Estimated by a model fitted to DFT

monoclinic zirconium(IV) oxide (space group No. 14), titanium–arsenic defect pair (Ti_{Zr}–As_{Zr})
functional: ML-estimated DFT-HSE06
pairing energy (positive if bound) for As_{Zr} (q = +1) + Ti_{Zr} (q = +2) → (As_{Zr}–Ti_{Zr}) (q = +3): 0.24 eV

polar orthorhombic hafnium(IV) oxide (space group No. 29), titanium–arsenic defect pair (Ti_{Hf}–As_{O})
functional: estimated DFT-HSE06
pairing energy (positive if bound) for Fermi level in the middle of the gap: 0.79 eV